Surrogate-model predictions

{"compound": "GaS(0001) [P63/mmc]/TbPO4(100) [I41/amd] stack", "method": "estimated r²SCAN+rVV10", "W_sep [J/m²]": 0.4}
{"compound": "Re(0001) [P63/mmc]/NdB6(111) [Pm-3m] stack", "method": "estimated r²SCAN+rVV10", "W_sep [J/m²]": 3.3}
{"compound": "Y2C(10-14) [R-3m]/NdPt2(110) [Fd-3m] stack", "method": "estimated r²SCAN+rVV10", "W_sep [J/m²]": 2.9}
{"compound": "Cu3Sn(001) [Pmmn]/TiAl3(001) [I4/mmm] stack", "method": "estimated r²SCAN+rVV10", "W_sep [J/m²]": 2.7}